Surrogate-model predictions

Interstitial vanadium paired with Li incorporated on the Ga sublattice in CuAu-I ordered InGaAs₂ (P4̄m2, #115) (ordered mixed crystal) was studied in estimated HSE06, where its pairing energy for neutral pair from neutral constituents (positive if bound) equals 2.5 eV.